Estimated by a model fitted to DFT

Compound, System, Functional, Binding energy of the -3 complex [eV]
orthorhombic Si2N2O, vacancy of Si next to interstitial Li, ML-predicted HSE06, 5.46